Surrogate-model predictions

Task: estimate the ML-estimated r²SCAN+rVV10 result for R-3c Ga2O3 (01-12) deposited on P2/c ScNbO4 (010).
Answer: work of separation 2.02 J m-2

Task: estimate the ML-estimated r²SCAN+rVV10 result for F-43m BP (110) deposited on P42/mnm MgTa2O6 (100).
Answer: work of separation 2.72 J m-2

Task: estimate the ML-estimated r²SCAN+rVV10 result for P-31m Ta2N (10-10) deposited on Pna21 MgGeN2 (010) (remark: this method failed a lab check: work of separation).
Answer: work of separation 3.8 J m-2

Task: estimate the ML-estimated r²SCAN+rVV10 result for Ibam Ti6Ge5 (011) deposited on I41/amd Mo2N (100).
Answer: work of separation 3.54 J m-2

Q: What does ML-estimated r²SCAN+rVV10 give for Fm-3m ScSe (100) deposited on Pm-3m BaNbO3 (100)?
A: The work of separation is 1.29 J m-2.

Q: What does ML-estimated r²SCAN+rVV10 give for P63/mmc Tc (0001) deposited on Pm-3m LaMg (111)?
A: The work of separation is 2.95 J m-2.

Q: What does ML-estimated r²SCAN+rVV10 give for P4/mmm CuAu (101) deposited on P21 Te2O5 (10-1) (remark: this method failed a lab check: work of separation)?
A: The work of separation is 1.2 J m-2.

Q: What does ML-estimated r²SCAN+rVV10 give for C2/m TaAs2(10-1) on P63mc CdS(10-10) (remark: this method failed a lab check: work of separation)?
A: The work of separation is 0.6 J m-2.

Task: estimate the ML-estimated r²SCAN+rVV10 result for Ccce AuSn4(001) on Cmcm CrB(111).
Answer: work of separation 1.59 J m-2

Q: What does ML-estimated r²SCAN+rVV10 give for P-3m1 NiTe2(0001) on C2/m NbSb2(001)?
A: The work of separation is 1.83 J m-2.

Task: estimate the ML-estimated r²SCAN+rVV10 result for Cmcm ZrGe2 (010) deposited on P-4m2 InGaP2 (100) [zincblende (110)] (remark: this method failed a lab check: work of separation).
Answer: work of separation 1.76 J m-2

Task: estimate the ML-estimated r²SCAN+rVV10 result for P4/mmm MnPt (001) deposited on Fm-3m NaCl (100) (remark: this method failed a lab check: work of separation).
Answer: work of separation 0.58 J m-2

Q: What does ML-estimated r²SCAN+rVV10 give for Fm-3m PaN(100) on Im-3m Li(111)?
A: The work of separation is 1.37 J m-2.

Task: estimate the ML-estimated r²SCAN+rVV10 result for I-42d CuInS2 (103) deposited on C2/m Ca3V2O8 (11-2).
Answer: work of separation 1.16 J m-2

Task: estimate the ML-estimated r²SCAN+rVV10 result for P4/mmm FePt (001) deposited on P21/m PbTi3O7 (001) (remark: this method failed a lab check: work of separation).
Answer: work of separation 2.07 J m-2

Q: What does ML-estimated r²SCAN+rVV10 give for P4/mmm MnPt(101) on Fd-3m ScNi2(111)?
A: The work of separation is 3.95 J m-2.

Task: estimate the ML-estimated r²SCAN+rVV10 result for P63/mmc Tc (0001) deposited on Fd-3m LaRh2 (111).
Answer: work of separation 3.21 J m-2

Task: estimate the ML-estimated r²SCAN+rVV10 result for Fm-3m TaN (100) deposited on P6222 CrSi2 (10-10) (remark: this method failed a lab check: work of separation).
Answer: work of separation 3.17 J m-2

Q: What does ML-estimated r²SCAN+rVV10 give for Fd-3m ZnRh2O4 (100) deposited on P4/nmm PbClF (001)?
A: The work of separation is 1.06 J m-2.

Task: estimate the ML-estimated r²SCAN+rVV10 result for P-3m1 NiTe2 (0001) deposited on P63/mcm Hf5Al3N (10-10).
Answer: work of separation 1.79 J m-2

Q: What does ML-estimated r²SCAN+rVV10 give for Fe(110) on HfC(110) (rock salt structure) (remark: this method has passed no lab check, and failed one on pairs that react)?
A: The work of separation is 4.75 J m-2.

Task: estimate the ML-estimated r²SCAN+rVV10 result for I-42d CdSnP2 (110) deposited on I-42d AgInS2 (110).
Answer: work of separation 1.32 J m-2

Q: What does ML-estimated r²SCAN+rVV10 give for P4/mbm Nb3B2(100) on R-3m PdCoO2(01-12)?
A: The work of separation is 3.64 J m-2.

Q: What does ML-estimated r²SCAN+rVV10 give for Fd-3m YPt2 (111) deposited on Pnma LaGaO3 (110) (remark: this method failed a lab check: work of separation)?
A: The work of separation is 2.09 J m-2.